| formula | space group | case | theory | remark | result |
|---|---|---|---|---|---|
| a-HfSiO4–crystalline LaRu interface, with 7 O/nm² at the interface | - | - | ML-r2SCAN meta-GGA | a learned potential made the glass; this method failed a lab check | eWF 3.7 eV |
| HgZnSrF6 | P-31c, no. 163 | neutral V_Hg, Hg-rich | ML-r²SCAN+U | - | defect formation enthalpy ΔHf 5.7 eV |